formula & space group & system & theory & result \\
\hline
Fm-3m NaCl(100) on Fd-3m CoCr2O4(100) & - & - & ML-r2SCAN+rVV10 with HSE06 band edges & VBO (NaCl relative to CoCr2O4) -1.98 eV \\
Cu10Ni9SnS16 (11-1) & #10 & - & ML-r2SCAN & work function Φ 5.34 eV \\
Ba6Pt2Se & #12 & - & ML-r2SCAN+rVV10 & compression modulus 13.3 GPa \\
TaGe2 (tantalum digermanide) & #63 & (311) facet & ML-RPBE & H adsorption energy (RPBE) -0.04 eV \\